Learned estimates of DFT results for possibly hypothetical materials (not simulated directly):

crystal & symmetry & case & functional & remark & result \\
\hline
BiPb/a-Al$_2$O$_3$ interface & - & - & ML-r²SCAN & a learned potential made the glass; this method failed a lab check & eWF 4.18 eV \\
C12H16O3 & P-1 & - & ML-r2SCAN+rVV10 & - & effective hole mass 10.2 m0 \\
a-Ga$_{19}$Si$_{17}$Te$_{64}$ & - & - & ML-r2SCAN+rVV10 & a learned potential made the glass & density 4.81 g/cm³ \\
La$_4$In$_3$Zn & #25 & - & ML-r²SCAN & - & estimated bandgap energy 0.00 eV \\
β-Al$_{1.25}$In$_{0.5}$Ga$_{0.25}$O$_3$/β-AlIn$_{0.5}$Ga$_{0.5}$O$_3$ interface, pseudomorphic on β-Al$_{0.25}$Ga$_{1.75}$O$_3$(001) & - & - & an ML model of a dielectric-dependent hybrid + SOC & this method failed a lab check & conduction-band offset (β-AlIn$_{0.5}$Ga$_{0.5}$O$_3$ minus β-Al$_{1.25}$In$_{0.5}$Ga$_{0.25}$O$_3$) -0.32 eV \\
AlP/SiGe (Ge fraction 0.65625) interface, pseudomorphic on GaAs(001) & - & - & ML-HSE06 + SOC & this method failed a lab check & valence-band offset (AlP minus Si$_{0.34375}$Ge$_{0.65625}$) -1.25 eV \\
Ta$_3$O$_7$F & #65 & (131) slab, from the bulk band edges & ML-r²SCAN & - & ionization potential (IP) 7.76 eV \\
Ti$_2$CrAg & #123 & (111) slab & ML-r²SCAN & - & surface energy per unit area 1.79 J m⁻² \\